formula	symmetry	case	theory	remark	result
amorphous Zr33Hf31Al25Fe11 oxynitride with 70% N	-	-	ML-r2SCAN meta-GGA	a learned potential made the glass	static dielectric constant 22.9
Pm-3m BaSnO3(100) on R-3m NaInSe2(10-14)	-	-	ML-r2SCAN+rVV10	this method failed a lab check	work of separation 1.32 J/m²
TaN-ended Ta2N(−12−11) (ε-Fe2N type)–Pd(001) interface	-	-	ML-r2SCAN+rVV10	this method failed a lab check	work of separation 4.64 J/m²
amorphous Co67Al17Zr12B4	-	-	ML-r2SCAN meta-GGA	a learned potential made the glass	density 7.35 g/cm³
film of TaB2 on Ge(001)	-	-	ML-r2SCAN meta-GGA	-	interface energy 1.43 J/m²
Ca3N (calcium nitride)	#148	-	ML-r2SCAN meta-GGA	-	formation energy -0.63 eV per atom
Sc8Fe2Sb (scandium iron antimonide)	#12	-	ML-r2SCAN meta-GGA	-	plasma frequency 1.35 eV
amorphous Nb0.07Sb0.18Se0.75	-	-	ML-r2SCAN+rVV10	a learned potential made the glass	formation energy -0.15 eV/atom
ScV2Ba2	Cmmm	-	ML-r2SCAN meta-GGA	-	shear modulus 10.5 GPa
MnH2C6O4S(110)	#15	-	ML-r2SCAN meta-GGA	-	surface energy 0.15 J/m²
Cu-Rh compound CuRh3	#166	-	ML-GGA-PBEsol	-	formation energy 0.02 eV per atom
P14H13Bi3O	#4	-	ML-HSE06 hybrid DFT	-	estimated band gap 2.18 eV
Hf2As3S	#51	-	ML-r2SCAN+rVV10	-	bulk modulus 122 GPa
K3MoH8	Pmma	-	ML-r2SCAN meta-GGA	-	estimated band gap 1.04 eV
amorphous La0.27Ge0.08S0.65	-	-	ML-r2SCAN+rVV10	a learned potential made the glass	density 4.71 g/cm³
amorphous As0.45S0.55	-	-	ML-r2SCAN with HSE06's shift	a learned potential made the glass; this method failed a lab check	estimated Tauc gap 1.95 eV
K-Cd compound K2Cd17	#166	-	ML-r2SCAN meta-GGA	-	resistivity at 300 K 26.5 μΩ cm
Sr3Ba3Ru4O14 (strontium barium ruthenium oxide)	#216	-	ML-r2SCAN meta-GGA	-	bulk modulus 135 GPa
ScAl3(100)/Y2SiO5(20-1) interface	-	-	ML-r2SCAN+rVV10	this method failed a lab check	work of separation 1.20 J/m²
R-3m RbHoS2(10-14) on F-43m GaAs(110)	-	-	ML-r2SCAN+rVV10 with HSE06 band edges	4f levels left out	valence offset (film less substrate) -1.25 eV
MgZn2Se3 (magnesium zinc selenide)	#9	-	ML-r2SCAN+rVV10, quasi-harmonic to first order	-	mean linear thermal expansion at 300 K by r2SCAN 6.5 10⁻⁶/K
Tb3V2InN6 (terbium vanadium indium nitride)	#12	-	ML-r2SCAN meta-GGA	4f levels left out	estimated band gap 0.00 eV
Cd2FeTi3N6	P21/m	(100) surface	ML-r2SCAN meta-GGA	-	adsorption energy of H by r2SCAN -0.62 eV
La-Nb-Sn compound LaNbSn2	#139	(001) face	an ML model of the study of adsorption in HSE06 (starting from r2SCAN's structures)	-	adsorption energy of CO by HSE06 -1.01 eV
amorphous Si55Fe29B16	-	-	ML-r2SCAN meta-GGA	a learned potential made the glass	density 4.94 g/cm³
La8Sb3O8	C2/m	(401) surface	ML-r2SCAN meta-GGA	-	surface energy 0.70 J/m²
SZrAs	#194	-	ML-r2SCAN meta-GGA	-	formation energy -1.25 eV per atom
amorphous SiBWOxNy (Si:B:W = 38:36:26, O:N = 65:35)	-	-	ML-r2SCAN+rVV10	a learned potential made the glass	Young's modulus 87 GPa
AgI3O8	P-4	-	ML-r2SCAN meta-GGA	without LO-TO splitting	highest zone-center phonon frequency 804 cm⁻¹
Sn3Ge5Si2O20	#35	-	ML-r2SCAN meta-GGA	-	estimated band gap 2.55 eV
SiGe (Ge content 84.375%)/GaPSb (Sb content 43.75%), pseudomorphic on Si0.75Ge0.25(001)	-	-	ML-HSE06 + spin-orbit coupling	this method failed a lab check	electron barrier from the first layer into the second 0.11 eV
ordered Hf0.875Ti0.125O2	#1	-	ML-r2SCAN meta-GGA	-	electronic permittivity 4.89